1. Pr3Hf14Sc7Ge2Ru23 (P-62m): ML-DFT-r2SCAN (remark: 4f moments left out) spin polarisation of current 6 %
2. AgInSe2(101) deposited on hexagonal MoTe2(0001): ML-r2SCAN+rVV10 with HSE06 band edges conduction offset (film less substrate) -0.75 eV
3. Ag3RuY2 (No. 194): ML-DFT-r2SCAN reflectance (650 nm) 61.3 %
4. As4MgPt3Sr2 (No. 72): ML-DFT-r2SCAN hydrostatic bulk modulus 91 GPa
5. Au3SbSe4 (No. 215): ML-DFT-r2SCAN Poisson ratio 0.408
6. Ag6Cd5Rh (No. 83): ML-DFT-r2SCAN states at the Fermi level 0.323 per eV per atom
7. Y4LaTe2Se (P2/m): ML-r2SCAN+rVV10 states at Fermi level with spin-orbit coupling 0.566 per eV per atom
8. Ti6MnO6N (R-3): ML-DFT-r2SCAN Young's modulus 265 GPa
9. Bi2Sb3Sc5Tm5 (No. 107): ML-DFT-r2SCAN states at the Fermi level 0.706 per eV per atom
10. CaCoO3 (No. 62): ML-r2SCAN+U volume 10.4 Å³ per atom
11. B8O24SeTe3 (No. 150): ML-r2SCAN+rVV10 density 3.72 g/cm³
12. InLa5S8 (No. 82): ML-DFT-r2SCAN electron mass (along c) 0.95 m_e
13. Cu3La4P3Pd8Sb2 (No. 35): ML-DFT-r2SCAN reflectance (550 nm) 44.9 %
14. LaScZn4 (No. 191): ML-DFT-r2SCAN unscreened plasma energy of free electrons 3.77 eV
15. (001)-oriented ordered CuSe0.5S0.5 surface (No. 4): ML-r2SCAN+rVV10 predicted gap at face 0.36 eV
16. MnNb6O24Sc5 (No. 2): ML-r2SCAN shifted to the HSE06 gap refractive index at 589 nm 2.18